Calculated results with some random noise added

formula & symmetry & case & method & migration barrier E$_m$ in the [0 0 1] direction [eV] \\
\hline
Si$_3$N$_4$ & P6$_3$/m & interstitial manganese (Mn$_\text{i}$) diffusion, β-phase, q=0, unpaired electrons: 3 & approximate r²SCAN & 0.59 \\